Estimates for ideal, clean interfaces

C2/m NbTe2(20-1) on Pm-3m HoMg(100)
functional: ML-r2SCAN+rVV10
ideal work of separation (W$_{sep}$): 2.01 J/m²

hexagonal GaN(0001)A/rhombohedral CsICl$_{2}$(01$\bar{1}$2)
functional: ML-r2SCAN+rVV10
ideal work of separation (W$_{sep}$): 1.01 J/m²

P6/mmm TiB2(10-11) on Imma BaAg2(011)
functional: ML-r2SCAN+rVV10
ideal work of separation (W$_{sep}$): 1.6 J/m²

Fm-3m LaMg3(110) on I-42d AgInTe2(110)
functional: ML-r2SCAN+rVV10
remark: this method failed a lab check: work of separation
ideal work of separation (W$_{sep}$): 1.4 J/m²